Approximate values from a learned model for real and hypothetical materials (not simulated directly)

## monoclinic Mg₃W₂SeO₁₂(010) surface (P2/c, No. 13)
ML-r²SCAN results
ionization potential: 7.22 eV

## monoclinic Be₂GaGeSiN₅(101̄) surface (P2₁, No. 4)
ML-r²SCAN results
ionization potential: 6.01 eV

## Na2TlBi2F10 (P4/m), (121) surface
ML-r²SCAN results
ionization potential: 7.30 eV

## rhombohedral SrMgSe₂(101̄7) surface (R3̄m, No. 166)
ML-r²SCAN+rVV10 results
ionization potential: 4.92 eV

## monoclinic Na₂ZrTe₃(110) surface (C2/m, No. 12)
ML-r²SCAN+rVV10 results
ionization potential: 4.62 eV

## monoclinic Tl₂CeNpSe₄(001) surface (P2/m, No. 10)
ML-r²SCAN results
ionization potential: 3.51 eV

## tetragonal Al₂SnS₄(001) surface (P4/n, No. 85)
ML-r²SCAN+rVV10 results
ionization potential: 5.89 eV

## orthorhombic LaMnGaO₅(100) surface (Pnn2, No. 34)
ML-r²SCAN+U results
ionization potential: 5.84 eV